ML-r2SCAN with HSE06 band edges predicts that antisite magnesium on the selenium sublattice (Mg_Se) in Cu2MgSe2 (space group Pnnm) (at the allowed chemical potentials that minimize its formation energy) (remark: further charges may be stable) has a defect formation energy at mid-gap of 3.58 eV.
ML-r2SCAN with HSE06 band edges predicts that Si on Zr's site in Pb3ZrSi2O9 (space group Cm) (in the growth that favours it most) (remark: further charges may be stable) has a defect formation energy at mid-gap of 1.46 eV.
ML-r2SCAN+rVV10 with HSE06 band edges gives antisite gallium on the sulfur sublattice (Ga_S) in GaScS3 (space group P2_1/m) (at the allowed chemical potentials that minimize its formation energy) (remark: further charges may be stable) a defect formation energy at mid-gap of 2.38 eV.
ML-r2SCAN with HSE06 band edges gives a vacancy on the magnesium sublattice (V_Mg) in SrMg2As2 (space group P-3m1) (at the allowed chemical potentials that minimize its formation energy) (remark: further charges may be stable) a defect formation energy at mid-gap of 1.17 eV.
ML-r2SCAN+rVV10 with HSE06 band edges predicts that Te vacancy in InAlTe3 (space group Cmc21) (in the growth that favours it most) (remark: further charges may be stable) has a defect formation energy at mid-gap of 1.55 eV.
ML-r2SCAN+rVV10 with HSE06 band edges predicts that zirconium at the germanium position (Zr_Ge) in chalcopyrite MgGeSb2 (at the allowed chemical potentials that minimize its formation energy) (remark: further charges may be stable) has a defect formation energy at mid-gap of 1.96 eV.
ML-r2SCAN+rVV10 with HSE06 band edges predicts that fluorine at the tellurium position (F_Te) in CdBeTe2 (space group I-42d) (at the allowed chemical potentials that minimize its formation energy) (remark: further charges may be stable) has a defect formation energy at mid-gap of 2.14 eV.
ML-r2SCAN with HSE06 band edges gives interstitial silicon (Si_i) in antifluorite Be2Si (at the allowed chemical potentials that minimize its formation energy) (remark: further charges may be stable) a defect formation energy at mid-gap of 4.36 eV.
an ML model of the study of a defect (r2SCAN, against HSE06's band edges) predicts that antimony at the tin position (Sb_Sn) in tin carbide (space group F-43m) (remark: further charges may be stable) has an E_form (mid-gap Fermi level, growth conditions favoring the defect) of 0.01 eV.
ML-r2SCAN with HSE06 band edges gives a vacancy on the titanium sublattice (V_Ti) in Ti2Ir2BiAs (space group Pm) (at the allowed chemical potentials that minimize its formation energy) (remark: further charges may be stable) a defect formation energy at mid-gap of 1.86 eV.
an ML model of the study of a defect (r2SCAN+rVV10, against HSE06's band edges) predicts that an interstitial hydrogen atom (H_i) in In4AsP3 (space group P-43m) (remark: further charges may be stable) has an E_form (mid-gap Fermi level, growth conditions favoring the defect) of 1.47 eV.
ML-r2SCAN with HSE06 band edges gives Ca on Ba's site in BaCa6Bi2S8 (space group Pbcm) (in the growth that favours it most) (remark: further charges may be stable) a defect formation energy at mid-gap of -0.06 eV.